Crystal, Space group, System, Theory, Remark, Result
AuK5P2, P63/mmc, "P-site Se (Se_P), optimal growth conditions for forming the defect", ML-r²SCAN+rVV10 with HSE06 band edges, further charges may be stable, formation energy with Fermi level in mid gap 0.72 eV
ZrS2 (zirconium(IV) sulfide), R-3m, "Zr-site Sr (Sr_Zr), optimal growth conditions for forming the defect", ML-r²SCAN+rVV10 with HSE06 band edges, further charges may be stable, formation energy with Fermi level in mid gap 2.63 eV
Be3SeS2, Cc, Sc interstitial defect (Sc_i), "an ML model of the study of a defect (r²SCAN+rVV10, against HSE06's band edges)", further charges may be stable, "defect's formation energy in mid-gap, under the growth that favours it 3.71 eV"
CoP2 (cobalt diphosphide), P21/c, "P vacancy (V_P), optimal growth conditions for forming the defect", ML-r²SCAN with HSE06 band edges, further charges may be stable, formation energy with Fermi level in mid gap 2.48 eV
CaTaF7 (calcium heptafluorotantalate), P21/m, "antisite Ta on the Ca sublattice (Ta_Ca), optimal growth conditions for forming the defect", ML-r²SCAN with HSE06 band edges, further charges may be stable, formation energy with Fermi level in mid gap -2.55 eV
Sc3InS6, R3, "Sn on In's site, in the growth that favours it most", ML-r²SCAN with HSE06 band edges, further charges may be stable, formation energy with Fermi level in mid gap 0.05 eV
SnS (tin(II) sulfide), Pnma, "S-site N (N_S), optimal growth conditions for forming the defect", ML-r²SCAN+rVV10 with HSE06 band edges, further charges may be stable, formation energy with Fermi level in mid gap 2.00 eV
LiAl3O2Se2, P-4m2, "C on O's site, in the growth that favours it most", ML-r²SCAN with HSE06 band edges, further charges may be stable, formation energy with Fermi level in mid gap 2.50 eV
Ga2MgTe4, Pnma, "Mg vacancy (V_Mg), optimal growth conditions for forming the defect", ML-r²SCAN with HSE06 band edges, further charges may be stable, formation energy with Fermi level in mid gap 0.81 eV
SnTiCa2Si2O10, P-1, "Ca-site Nb (Nb_Ca), optimal growth conditions for forming the defect", ML-r²SCAN with HSE06 band edges, further charges may be stable, formation energy with Fermi level in mid gap 0.35 eV
CsDy5S8, C2/m, "interstitial S, in the growth that favours it most", ML-r²SCAN+rVV10 with HSE06 band edges, further charges may be stable, formation energy with Fermi level in mid gap 0.84 eV
Zn2TeSe, I-42d, "H interstitial defect (H_i), optimal growth conditions for forming the defect", ML-r²SCAN+rVV10 with HSE06 band edges, further charges may be stable, formation energy with Fermi level in mid gap 2.18 eV
MgZnSe2, P-4m2, "interstitial Zn, in the growth that favours it most", ML-r²SCAN+rVV10 with HSE06 band edges, further charges may be stable, formation energy with Fermi level in mid gap 1.46 eV
SrSiB2O6, Cm, "H interstitial defect (H_i), optimal growth conditions for forming the defect", ML-r²SCAN with HSE06 band edges, further charges may be stable, formation energy with Fermi level in mid gap 1.61 eV
RaS2O6, Cmcm, "interstitial Ni, in the growth that favours it most", ML-r²SCAN with HSE06 band edges, further charges may be stable, formation energy with Fermi level in mid gap 2.59 eV
Cd3HgTe4, I-42m, "Te-site N (N_Te), optimal growth conditions for forming the defect", ML-r²SCAN+rVV10 with HSE06 band edges, further charges may be stable, formation energy with Fermi level in mid gap 3.71 eV
TaSnGaO6, P2/c, "Sn-site Cr (Cr_Sn), optimal growth conditions for forming the defect", ML-r²SCAN with HSE06 band edges, further charges may be stable, formation energy with Fermi level in mid gap 0.52 eV
PdSi64, P-43m, Co interstitial defect (Co_i), "an ML model of the study of a defect (r²SCAN, against HSE06's band edges)", further charges may be stable, "defect's formation energy in mid-gap, under the growth that favours it 2.26 eV"
FeGa7N8, F-43m, "antisite Ga on the Fe sublattice (Ga_Fe), optimal growth conditions for forming the defect", ML-r²SCAN with HSE06 band edges, further charges may be stable, formation energy with Fermi level in mid gap -0.02 eV
HfS2 (hafnium disulphide), Fd-3m, "S-site H (H_S), optimal growth conditions for forming the defect", ML-r²SCAN with HSE06 band edges, further charges may be stable, formation energy with Fermi level in mid gap 0.19 eV
GaS (gallium(II) sulfide), P-6m2, "Ga vacancy (V_Ga), optimal growth conditions for forming the defect", ML-r²SCAN+rVV10 with HSE06 band edges, further charges may be stable, formation energy with Fermi level in mid gap 1.86 eV
La3Ac2Cl15, P-1, "La-site Zr (Zr_La), optimal growth conditions for forming the defect", ML-r²SCAN+rVV10 with HSE06 band edges, further charges may be stable, formation energy with Fermi level in mid gap 0.56 eV
Al5As3S3, Pc, As-site Ge (Ge_As), "an ML model of the study of a defect (r²SCAN+rVV10, against HSE06's band edges)", further charges may be stable, "defect's formation energy in mid-gap, under the growth that favours it 0.84 eV"
Mg3B2N4, P-6, "H interstitial defect (H_i), optimal growth conditions for forming the defect", ML-r²SCAN with HSE06 band edges, further charges may be stable, formation energy with Fermi level in mid gap 0.58 eV